{"compound": "ZnGa2Se4 (zinc gallium selenide)", "space_group": "I-4, #82", "system": "(110) facet", "method": "ML-r2SCAN", "O adsorption energy (r2SCAN) [eV]": 1.6}
{"compound": "Mn2Rh5Sn", "space_group": "P63mc, #186", "method": "ML-r2SCAN+rVV10", "formation energy from the elements [eV atom⁻¹]": -0.3}